Machine-learning estimates, not calculations

- rock-salt magnesium oxide, Cd–C complex (Cd_Mg–C_Mg): surrogate hybrid DFT (HSE06) E_b for neutral defects (positive if bound) 0.68 eV
- hafnium silicate (I41/amd), Fe–Cd complex (Fe_i–Cd_Hf): ML-predicted hybrid DFT (HSE06) (remark: shallow levels aren't counted) (2-/-) CTL above the VBM 5.2 eV
- theta-Al2O3 (C2/m), Re on Al's site next to interstitial Cu: ML-estimated hybrid DFT (HSE06) (remark: shallow levels aren't counted) (2-/-) CTL above the VBM 6.4 eV
- 2H-tungsten disulfide, vacancy–Be complex (V_W–Be_W): surrogate hybrid DFT (HSE06) E_b for Be_W (q = 0) + V_W (q = 0) → (Be_W-V_W) (q = 0) (positive if bound) 1.6 eV
- HfO2 (P21/c), W migration by the interstitial mechanism, monoclinic, charge +1: ML-estimated DFT (r2SCAN) migration barrier 2.98 eV
- 3C-silicon carbide, P–Ni complex (P_Si–Ni_Si): ML-predicted hybrid DFT (HSE06) (remark: shallow levels aren't counted) (0/+) CTL above the VBM 0.5 eV
- beta-Ga2O3 (C2/m), Sb on Ga's site next to interstitial O: estimated hybrid DFT (HSE06) (remark: shallow levels aren't counted) (0/2+) CTL above the VBM 2.12 eV
- AlN (P63mc), B migration by the interstitial mechanism, wurtzite, charge +1: estimated DFT (r2SCAN) migration barrier 1.15 eV
- cubic Sc2O3 (Ia-3), interstitial Cr next to interstitial F: ML-predicted hybrid DFT (HSE06) (remark: shallow levels aren't counted) (2+/3+) CTL above the VBM 0.41 eV
- α-quartz silica, C–F complex (C_i–F_O): ML-estimated hybrid DFT (HSE06) (remark: shallow levels aren't counted) (2+/3+) CTL above the VBM 0.97 eV
- diamond cubic silicon (Fd-3m), Li–Lu complex (Li_i–Lu_Si): ML-estimated hybrid DFT (HSE06) E_b for neutral defects (positive if bound) 1.4 eV
- m-zirconium dioxide, Cl–Ba complex (Cl_O–Ba_Zr): ML-hybrid DFT (HSE06) E_b for Ba_Zr (q = 0) + Cl_O (q = +3) → (Ba_Zr-Cl_O) (q = +3) (positive if bound) 1.27 eV
- zinc-blende ZnTe, diffusion of Zn-site Ta via Zn vacancies, q = -1: ML-predicted hybrid DFT (HSE06) migration barrier 1.61 eV
- rutile titanium dioxide, diffusion of O-site Te via O vacancies, q = +2: ML-hybrid DFT (HSE06) migration barrier 2.2 eV
- C-type yttria, Y–Zr complex (Y_i–Zr_Y): ML-hybrid DFT (HSE06) E_b for Zr_Y (q = -1) + Y_i (q = -1) → (Zr_Y-Y_i) (q = -2) (positive if bound) 0.95 eV
- rutile tin dioxide, Ta interstitial migration, q = +4: surrogate hybrid DFT (HSE06) migration barrier 1.33 eV